Predictions of a model fitted to DFT for known or invented materials.

Ba0.5Sr0.5Sn0.5Ti0.5O3/KNbO3 on CaZr0.25Hf0.75O3(001)
functional: an ML model of a dielectric-dependent hybrid + spin-orbit coupling
remark: this method failed a lab check
hole barrier from the first layer into the second layer: -0.35 eV

K0.5Na0.5Ta0.25Nb0.75O3–KTaO3 heterointerface, (001) orientation, at the in-plane lattice constant of BaSnO3
functional: an ML model of a dielectric-dependent hybrid + spin-orbit coupling
remark: this method failed a lab check
hole barrier from the first layer into the second layer: 0.20 eV

SrZr0.25Ti0.75O3/PbSnO3 on SrTiO3(001)
functional: an ML model of a dielectric-dependent hybrid + spin-orbit coupling
remark: this method failed a lab check
hole barrier from the first layer into the second layer: -0.59 eV

β-Ga1.5Al0.5O3–β-Sc2O3 heterointerface, (010) orientation, at the in-plane lattice constant of β-Al1.25Ga0.75O3
functional: an ML model of a dielectric-dependent hybrid + spin-orbit coupling
remark: this method failed a lab check
hole barrier from the first layer into the second layer: -0.05 eV

β-AlGaO3–β-Ga1.25Al0.75S3 heterointerface, (010) orientation, at the in-plane lattice constant of β-Ga2O3
functional: an ML model of a dielectric-dependent hybrid + spin-orbit coupling
remark: this method failed a lab check
hole barrier from the first layer into the second layer: -0.15 eV

CaSnO3–LaGaO3 heterointerface, (001) orientation, at the in-plane lattice constant of SrTiO3
functional: an ML model of a dielectric-dependent hybrid + spin-orbit coupling
remark: this method failed a lab check
hole barrier from the first layer into the second layer: -0.69 eV

β-Ga1.5In0.5O3–β-Ga0.5Al1.5O3 heterointerface, (010) orientation, at the in-plane lattice constant of β-Ga2O3
functional: an ML model of a dielectric-dependent hybrid + spin-orbit coupling
remark: this method failed a lab check
hole barrier from the first layer into the second layer: 0.17 eV

K0.5Ag0.5Ta0.5Nb0.5O3–KNb0.25Ta0.75O3 heterointerface, (001) orientation, at the in-plane lattice constant of SrTiO3
functional: an ML model of a dielectric-dependent hybrid + spin-orbit coupling
remark: this method failed a lab check
hole barrier from the first layer into the second layer: 0.54 eV

LaLu0.75Al0.25O3–BaZrO3 heterointerface, (001) orientation, at the in-plane lattice constant of KTaO3
functional: an ML model of a dielectric-dependent hybrid + spin-orbit coupling
remark: this method failed a lab check
hole barrier from the first layer into the second layer: 0.88 eV

SrTiO3–Ba0.5Sr0.5Hf0.75Ti0.25O3 heterointerface, (001) orientation, at the in-plane lattice constant of LaScO3
functional: an ML model of a dielectric-dependent hybrid + spin-orbit coupling
remark: this method failed a lab check
hole barrier from the first layer into the second layer: 0.65 eV

AgSbO3–KNbO3 heterointerface, (001) orientation, at the in-plane lattice constant of Sr0.5Pb0.5TiO3
functional: an ML model of a dielectric-dependent hybrid + spin-orbit coupling
remark: this method failed a lab check
hole barrier from the first layer into the second layer: 0.59 eV

NaTaO3–Ca0.5Sr0.5TiO3 heterointerface, (001) orientation, at the in-plane lattice constant of PbTiO3
functional: an ML model of a dielectric-dependent hybrid + spin-orbit coupling
remark: this method failed a lab check
hole barrier from the first layer into the second layer: -0.41 eV

Bi0.5La0.5ScO3–SrTi0.75Hf0.25O3 heterointerface, (001) orientation, at the in-plane lattice constant of SrTiO3
functional: an ML model of a dielectric-dependent hybrid + spin-orbit coupling
remark: this method failed a lab check
hole barrier from the first layer into the second layer: 0.96 eV

β-Al0.75Ga1.25O3/β-Al0.25In0.25Ga1.5O3 on β-Al1.5Ga0.5O3(−201)
functional: an ML model of a dielectric-dependent hybrid + spin-orbit coupling
remark: this method failed a lab check
hole barrier from the first layer into the second layer: -0.31 eV

β-Al1.25In0.25Ga0.5O3/β-Al1.25Ga0.75O3 on β-Ga2O3(−201)
functional: an ML model of a dielectric-dependent hybrid + spin-orbit coupling
remark: this method failed a lab check
hole barrier from the first layer into the second layer: 0.17 eV

β-Ga2O3–β-In0.5Al0.5GaO3 heterointerface, (001) orientation, at the in-plane lattice constant of β-Al1.25In0.25Ga0.5O3
functional: an ML model of a dielectric-dependent hybrid + spin-orbit coupling
remark: this method failed a lab check
hole barrier from the first layer into the second layer: -0.30 eV

KNbO3–NaSb0.5Ta0.5O3 heterointerface, (001) orientation, at the in-plane lattice constant of NaTaO3
functional: an ML model of a dielectric-dependent hybrid + spin-orbit coupling
remark: this method failed a lab check
hole barrier from the first layer into the second layer: 0.70 eV

β-Ga2O3/β-Al1.25Ga0.75O3 on β-Ga2O3(001)
functional: an ML model of a dielectric-dependent hybrid + spin-orbit coupling
remark: this method failed a lab check
hole barrier from the first layer into the second layer: 0.19 eV

BaSnO3/KTaO3 on CaZr0.5Ge0.5O3(001)
functional: an ML model of a dielectric-dependent hybrid + spin-orbit coupling
remark: this method failed a lab check
hole barrier from the first layer into the second layer: -0.28 eV

LaAlO3–SrSn0.5Zr0.5O3 heterointerface, (001) orientation, at the in-plane lattice constant of LaAlO3
functional: an ML model of a dielectric-dependent hybrid + spin-orbit coupling
remark: this method failed a lab check
hole barrier from the first layer into the second layer: 0.50 eV

Ba0.5Sr0.5HfO3/SrTiO3 on LaScO3(001)
functional: an ML model of a dielectric-dependent hybrid + spin-orbit coupling
remark: this method failed a lab check
hole barrier from the first layer into the second layer: -0.83 eV

KTa0.75Nb0.25O3/Sr0.5Pb0.5TiO3 on SrTiO3(001)
functional: an ML model of a dielectric-dependent hybrid + spin-orbit coupling
remark: this method failed a lab check
hole barrier from the first layer into the second layer: -1.27 eV

PbHfO3–KTaO3 heterointerface, (001) orientation, at the in-plane lattice constant of LaScO3
functional: an ML model of a dielectric-dependent hybrid + spin-orbit coupling
remark: this method failed a lab check
hole barrier from the first layer into the second layer: 0.81 eV

PbZrO3–CaTi0.5Hf0.5O3 heterointerface, (001) orientation, at the in-plane lattice constant of SrTiO3
functional: an ML model of a dielectric-dependent hybrid + spin-orbit coupling
remark: this method failed a lab check
hole barrier from the first layer into the second layer: 1.19 eV

SrSnO3–LaYO3 heterointerface, (001) orientation, at the in-plane lattice constant of PbZr0.25Ti0.75O3
functional: an ML model of a dielectric-dependent hybrid + spin-orbit coupling
remark: this method failed a lab check
hole barrier from the first layer into the second layer: -0.80 eV

AgSb0.5Nb0.5O3–CaGeO3 heterointerface, (001) orientation, at the in-plane lattice constant of SrTiO3
functional: an ML model of a dielectric-dependent hybrid + spin-orbit coupling
remark: this method failed a lab check
hole barrier from the first layer into the second layer: 0.72 eV

β-In0.5Al0.5GaO3–β-Ga1.75Al0.25O3 heterointerface, (010) orientation, at the in-plane lattice constant of β-Al0.25In0.25Ga1.5O3
functional: an ML model of a dielectric-dependent hybrid + spin-orbit coupling
remark: this method failed a lab check
hole barrier from the first layer into the second layer: 0.15 eV

AgTaO3–PbTiO3 heterointerface, (001) orientation, at the in-plane lattice constant of LaScO3
functional: an ML model of a dielectric-dependent hybrid + spin-orbit coupling
remark: this method failed a lab check
hole barrier from the first layer into the second layer: -0.50 eV

β-Ga1.25Al0.75O3–β-Al0.5In0.25Ga1.25O3 heterointerface, (−201) orientation, at the in-plane lattice constant of β-Al1.5Ga0.5O3
functional: an ML model of a dielectric-dependent hybrid + spin-orbit coupling
remark: this method failed a lab check
hole barrier from the first layer into the second layer: -0.35 eV

PbZr0.25Ti0.75O3/SrSnO3 on SrHf0.75Ti0.25O3(001)
functional: an ML model of a dielectric-dependent hybrid + spin-orbit coupling
remark: this method failed a lab check
hole barrier from the first layer into the second layer: 1.64 eV

LaSc0.5Al0.5O3–NaNb0.5Ta0.5O3 heterointerface, (001) orientation, at the in-plane lattice constant of LaInO3
functional: an ML model of a dielectric-dependent hybrid + spin-orbit coupling
remark: this method failed a lab check
hole barrier from the first layer into the second layer: -0.23 eV

AgNbO3/LaAl0.25Sc0.75O3 on KTa0.25Nb0.75O3(001)
functional: an ML model of a dielectric-dependent hybrid + spin-orbit coupling
remark: this method failed a lab check
hole barrier from the first layer into the second layer: 0.80 eV